Surrogate-model predictions

{"formula": "W2C(010) (Pbcn) deposited on DyCl3(010) (Cmcm)", "xc": "estimated r²SCAN+rVV10", "remark": "this method failed a lab check: work of separation", "work of separation W_sep [J/m2]": 0.99}
{"formula": "TbAs(100) (Fm-3m) deposited on Nb(110) (Im-3m)", "xc": "estimated r²SCAN+rVV10", "work of separation W_sep [J/m2]": 2.5}
{"formula": "RbH(100) (Fm-3m) deposited on ZnRh2O4(100) (Fd-3m)", "xc": "estimated r²SCAN+rVV10", "work of separation W_sep [J/m2]": 1.85}
{"formula": "Nb2AlC(0001) (P63/mmc) deposited on Pt2Si(112) (I4/mmm)", "xc": "estimated r²SCAN+rVV10", "work of separation W_sep [J/m2]": 4.61}
{"formula": "YGe3(010) (Cmcm) deposited on Pt(110) (Fm-3m)", "xc": "estimated r²SCAN+rVV10", "work of separation W_sep [J/m2]": 5.07}
{"formula": "Fm-3m Rh(100) on F-43m GaP(111)A", "xc": "estimated r²SCAN+rVV10", "remark": "this method failed a lab check: work of separation", "work of separation W_sep [J/m2]": 3.17}
{"formula": "Pnma GeSe(100) on Pnma BaCl2(001)", "xc": "estimated r²SCAN+rVV10", "work of separation W_sep [J/m2]": 0.31}
{"formula": "FeAl3Si2(110) (Pbcn) deposited on RuGa2(001) (Fddd)", "xc": "estimated r²SCAN+rVV10", "remark": "this method failed a lab check: work of separation", "work of separation W_sep [J/m2]": 2.79}
{"formula": "Pnma MoGe2(100) on I4/mmm Y2BiO2(001)", "xc": "estimated r²SCAN+rVV10", "work of separation W_sep [J/m2]": 2.51}
{"formula": "YPd3(100) (Pm-3m) deposited on Fe(110) (Im-3m)", "xc": "estimated r²SCAN+rVV10", "work of separation W_sep [J/m2]": 3.26}
{"formula": "Fd-3m LaNi2(100) on Pm-3m Sc3InN(100)", "xc": "estimated r²SCAN+rVV10", "work of separation W_sep [J/m2]": 2.49}
{"formula": "IrGe(001) (Pnma) deposited on Sn(110) (I41/amd)", "xc": "estimated r²SCAN+rVV10", "work of separation W_sep [J/m2]": 1.84}